A fitted model's guesses for materials that may not exist (not first-principles results):

With ML-r2SCAN+rVV10 shifted to the HSE06 gap, we obtain for C₁₂H₆O₄Ge₂ (P2₁/c) a refractive index n (λ → ∞) of 1.9. With ML-DD-r2SCANH with spin-orbit coupling, we obtain for Rb₂MgSiSe₄ (P6₃mc) a DD-r2SCANH minimum direct gap minus fundamental gap of 0.00 eV. Calculations on YPd5P2 (Immm) with ML-r2SCAN meta-GGA yield a plasmonic figure of merit −ε′/ε″ at 633 nm of 0.2. With ML-r2SCAN meta-GGA, we obtain for SrIr₂In₂ (Fddd) an energy width ΔE of the hyperbolic window of 0.00 eV.